Values estimated by a neural network for materials that may not exist (not calculations)

Within ML-HSE06, Si on Al's site in InAlO3 (Pna21) (remark: further charges may be stable) is found to have a (+1/0) CTL above the VBM of 4.03 eV. Within ML-HSE06, Ho at the Cu position in Cu3Ga3Te4Se2 (C2, No. 5) (remark: further charges may be stable; 4f levels left out) is found to have a (+1/0) CTL above the VBM of 1.05 eV. A vacant Cd site in Cd3(CO3)2 (P-1, No. 2) was studied in ML-HSE06 (remark: further charges may be stable), where its (+1/0) CTL above the VBM equals 0.35 eV. Al at the Zn position in CaZn2As2 (P-3m1, No. 164) was studied in ML-DD-RSH-CAM (remark: further charges may be stable), where its (+1/0) CTL above the VBM equals 1.34 eV.